Machine-learning estimates, not calculations

monoclinic ZrO2 (P21/c), vacant oxygen site beside cadmium on the zirconium site
functional: ML-HSE06
remark: shallow levels aren't counted
ε(+2/0) above the valence band maximum: 0.82 eV

rutile TiO2, Be substituting for Ti paired with a H_i interstitial
functional: surrogate HSE06
remark: shallow levels aren't counted
ε(+1/-1) referenced to the valence band edge: 0.66 eV

4H-SiC, fluorine interstitial paired with interstitial sodium
functional: estimated HSE06
remark: shallow levels aren't counted
+2/0 charge-state transition energy above the VBM: 0.57 eV

monoclinic HfO2 (P21/c), nearest-neighbor pair of an oxygen vacancy and a selenium atom occupying an oxygen site
functional: ML-estimated HSE06
remark: shallow levels aren't counted
transition level above valence band (+6/+4): 0.49 eV

theta-Al2O3 (C2/m), nearest-neighbor pair of interstitial Na and C on the O site
functional: ML-HSE06
remark: shallow levels aren't counted
ε(+5/+4) − E_V: 0.79 eV